Estimated by a model fitted to DFT

{"formula": "cubic NaBr(100)/cubic Rb₂Se(110)", "xc": "ML-estimated r2SCAN+rVV10", "interface separation energy [J/m^2]": 0.28}
{"formula": "Fd-3m TiW(110) [bcc (110)] on Pnma GdScO3(100)", "xc": "ML-estimated r2SCAN+rVV10", "remark": "this method failed a lab check: work of separation", "interface separation energy [J/m^2]": 2.59}